# A fitted model's guesses for known or invented materials (not simulated directly)

HfGeO4 (C2, No. 5), germanium interstitial migration, ion charge: 2, path: the easiest
functional: ML-HSE06 on a learned potential's paths
migration barrier: 1.10 eV

As2Te3 (P3_1, No. 144), arsenic vacancy diffusion, path: the easiest
functional: ML-HSE06 on a learned potential's paths
migration barrier: 0.77 eV

Ba2MgO3 (Immm, No. 71), barium interstitial migration, ion charge: 2, path: the easiest
functional: ML-r²SCAN on a learned potential's paths
migration barrier: 0.73 eV

Ca2Ge7O16 (P-3, No. 147), calcium vacancy diffusion, ion charge: 2, path: the easiest
functional: ML-r²SCAN on a learned potential's paths
migration barrier: 1.78 eV

Ca2Au3As (Fmmm, No. 69), calcium interstitial migration, path: the easiest
functional: ML-r²SCAN on a learned potential's paths
migration barrier: 0.61 eV

Sm2CuGe4O12 (P-1, No. 2), copper vacancy diffusion, ion charge: 2, path: the easiest
functional: ML-HSE06 on a learned potential's paths
migration barrier: 1.80 eV

TbWO4Br (P-1, No. 2), tungsten vacancy diffusion, ion charge: 1, path: the easiest
functional: ML-HSE06 on a learned potential's paths
migration barrier: 2.25 eV

SrAlSb (P6_3/mmc, No. 194), antimony interstitial migration, path: the easiest
functional: ML-r²SCAN+rVV10 on a learned potential's paths
migration barrier: 0.51 eV

GeRu7O16 (Immm, No. 71), oxygen vacancy diffusion, path: the easiest
functional: ML-r²SCAN on a learned potential's paths
migration barrier: 1.56 eV

Ta6S (C2/c), S migration by the vacancy mechanism, path: the easiest
functional: ML-r²SCAN+rVV10 on a learned potential's paths
migration barrier: 2.74 eV

BaHfSnO5 (Pm), Ba migration by the vacancy mechanism, charge: 2, path: the easiest
functional: ML-HSE06 on a learned potential's paths
migration barrier: 2.82 eV

Tl2HfSi2O7 (P21/m), Si migration by the interstitial mechanism, charge: 2, path: the easiest
functional: ML-r²SCAN on a learned potential's paths
migration barrier: 1.36 eV